Formula  Space group  Method  Reflectance (550 nm) [%]
Zr2NbV5Ga3Ir2  P4/nmm, tetragonal  ML-r²SCAN  56.1
Ca4Al3InGa8AgAu3  P-4m2, tetragonal  ML-r²SCAN  56.4
In5Pd4Sn  P4/mmm, tetragonal  ML-r²SCAN  70.5
GaRh6Si5  P-6, hexagonal  ML-r²SCAN  46.5
Er2HfZrSi2  R-3m, rhombohedral  ML-r²SCAN  47.4
Li7Se  Fm-3m  ML-r²SCAN  53.7
MgMnAu2  Fm-3m  ML-r²SCAN  63.3
Y6P5S  C2/m, monoclinic  ML-r²SCAN  33.5
Ca3Mg3Sn2Ge2  P4/mbm, tetragonal  ML-r²SCAN  48.3
Nb2AuB  R3m, rhombohedral  ML-r²SCAN  49.8
RhMgTe4  C2/m  ML-r2SCAN+rVV10  54.2
Al3Zn3N  Fd-3m, cubic  ML-r²SCAN  65.5
Sc4C2SbBi  P-6m2  ML-r²SCAN  50.2
Y2MnGa12  P4/nbm, tetragonal  ML-r²SCAN  62.9
CaCo2Ga3  R-3m, rhombohedral  ML-r²SCAN  51.0
Be4Co2Sb3Ir9Rh18  P4/mmm, tetragonal  ML-r²SCAN  66.9
LaAg2Ga2  I4/mmm, tetragonal  ML-r²SCAN  53.2
PdGaTe4  C2/m, monoclinic  ML-r2SCAN+rVV10  68.3
Hf11Fe25Ge12  P4/mmm, tetragonal  ML-r²SCAN  51.4
Ba2PtGe  R3m, rhombohedral  ML-r2SCAN+rVV10  47.2
ScZr12In3  P4/mmm  ML-r²SCAN  56.4
Mo3RuB3  Cmcm, orthorhombic  ML-r²SCAN  60.2
La6ZnSe2S3  C2/m, monoclinic  ML-r²SCAN  28.8
Ca2ScRh5Ga2  I4/mmm  ML-r²SCAN  50.7